orthorhombic Mg6TiZn7P in Immm, orthorhombic by ML-r2SCAN meta-GGA → bare plasma frequency ωpl 3.9 eV